Estimated by a model fitted to DFT

crystal, theory, remark, work of separation per unit area [J/m^2]
GaGeTe(0001) covered by TaSe3(001), ML-predicted r2SCAN+rVV10, this method failed a lab check: work of separation, 0.28